SrO(100) contacted by Hf₃Te₂(001)
functional: ML-r2SCAN+rVV10 with HSE06 band edges
remark: this method failed a lab check
electron barrier: 3.6 eV

AlF₃(011̄2) contacted by Cu(100)
functional: ML-r2SCAN+rVV10 with HSE06 band edges
remark: this method failed a lab check
electron barrier: 1.8 eV

bcc W(110) covered by ZnCN₂(100), lattice match 2
functional: ML-r2SCAN+rVV10
remark: this method failed a lab check
work of separation: 2.0 J/m²

F₆HgNiRh (space group P3̄1c)
functional: ML-DFT-HSE06
estimated band gap: 1.9 eV

Ba0.5Pb0.5TiO3/PbZrO3 on K0.5Na0.5NbO3(001)
functional: an ML model of a dielectric-dependent hybrid + spin-orbit coupling
remark: this method failed a lab check
hole barrier from the first layer into the second: 0.0 eV

Bi₂Cu₂Tb(131) slab (space group Cmcm)
functional: ML-r2SCAN+rVV10
work function: 4.1 eV

Si₃Cr/amorphous SiO₂ interface
functional: ML-DFT-r2SCAN
remark: a learned potential made the glass
unrelaxed work of separation: 0.5 J/m²

IGZO glass (Zn:Ga:In = 38:33:29)
functional: ML-r2SCAN+rVV10
remark: a learned potential made the glass
formation energy: -1.8 eV/atom